Formula, Symmetry, System, Method, Remark, Formation energy with Fermi level at valence band top (charge +1) [eV]
ZrBaO3, I4/mcm, "Ba-site Rb (Rb_Ba), under the most favorable growth conditions for the defect", ML-r²SCAN with HSE06 band edges, further charges may be stable, 1.15